Predictions of a model fitted to DFT (not calculations):

- Ca2TiZrO6 (P21/c): ML-HSE06, of the electrons alone, at long wavelengths refractive index 2.1
- TmGaO3 (Pnma): ML-r²SCAN, of the electrons alone, at long wavelengths refractive index 2.0
- Ag2HgSiTe4 (I-4): ML-r²SCANh, of the electrons alone, at long wavelengths refractive index 3.1
- Bi3AlO6 (Cmc21): ML-hybrid DFT (HSE06) refractive index 2.3